TaAu3 (space group I4/mmm) by ML-DFT (r2SCAN) -> mean linear thermal expansion at 300 K 12.3 ppm/K
Be2Al4SiS10 (space group Amm2) by ML-DFT (r2SCAN) -> estimated band gap 2.59 eV
SrCa2In2Si3O12 (space group P21/c) by ML-r²SCANh -> electronic permittivity 3.05
amorphous Si72Ta28 oxynitride with 50% N by ML-DFT (r2SCAN) (remark: a learned potential made the glass) -> static dielectric constant 9.9
BaCaGa4O8 (space group Imm2), (110) facet by an ML model of the study of adsorption in HSE06 (starting from r²SCAN's structures) -> adsorption energy of F by HSE06 0.24 eV
GaAs0.6875P0.3125/Zn0.8125Mg0.1875Se on GaP(001) by ML-HSE06+SOC (remark: this method failed a lab check) -> electron barrier from the first layer into the second -0.17 eV
HS2IO8 (space group P21/c) by ML-r²SCAN+rVV10 -> shear modulus 12.1 GPa
Cu2ZnSiSe2S2 (space group C2), S-site N, in the growth that favours it most by ML-r²SCAN with HSE06 band edges (remark: further charges may be stable) -> formation energy with Fermi level in mid gap 2.26 eV
indium phosphide/Mg0.5625Zn0.4375Se heterojunction on a (001) InAs0.25P0.75 substrate by ML-HSE06+SOC (remark: this method failed a lab check) -> electron barrier from the first layer into the second 0.58 eV
calcium molybdate (001) [I41/a] with a gallium(III) selenide (010) [Cc] overlayer by ML-r²SCAN+rVV10 (remark: this method failed a lab check) -> work of separation 0.56 J/m²
LiNi2Zn (space group P4/mmm), (111) facet by an ML model of the study of adsorption in HSE06 (starting from r²SCAN's structures) -> adsorption energy of O by HSE06 -0.47 eV
Tl2Cr2SnS6 (space group P-31m) by ML-HSE06+D3 -> estimated band gap 1.27 eV
CdSe (cadmium selenide) (space group P-3m1) by ML-r²SCAN+rVV10 -> hole mass 0.80 m_e
CsKCdO2 (space group I4mm) by ML-hybrid DFT (HSE06) -> estimated band gap 3.09 eV
Si7Ni42GeSb8Pd6 (space group Amm2) by ML-r²SCAN+rVV10 (remark: without LO-TO splitting) -> highest zone-center phonon 412 cm⁻¹
interface between niobium (110) and platinum silicide (011) by ML-r²SCAN+rVV10 (remark: this method failed a lab check) -> work of separation 3.72 J/m²
CaEuGa3O7 (space group P21) by ML-hybrid DFT (HSE06) -> estimated band gap 3.46 eV
Sr0.5Ba0.5TiO3/LaIn0.5Ga0.5O3 heterojunction on a (001) La0.5Bi0.5ScO3 substrate by an ML model of a dielectric-dependent hybrid+SOC (remark: this method failed a lab check) -> hole barrier from the first layer into the second 0.44 eV
P4/mbm Mo3B2(100) on Ibam SiS2(010) by ML-r²SCAN+rVV10 (remark: this method failed a lab check) -> work of separation 1.88 J/m²
ThNBr (thorium nitride bromide) (space group P4/nmm), missing N atom, in the growth that favours it most by ML-r²SCAN+rVV10 with HSE06 band edges (remark: further charges may be stable) -> formation energy with Fermi level in mid gap -1.20 eV
amorphous Zn32.8In11.5Sn1.8O53.8 by ML-DFT (r2SCAN) (remark: a learned potential made the glass) -> static dielectric constant 13.8
BaInSr (space group Cmcm) by ML-vdW-DF-cx -> estimated band gap 0.00 eV
ZrCrRuSn (space group F-43m) by ML-r²SCAN+rVV10 -> shear modulus 67 GPa
CaPtGa5 (space group C2/m), (001) facet by ML-DFT (r2SCAN) -> work function 3.79 eV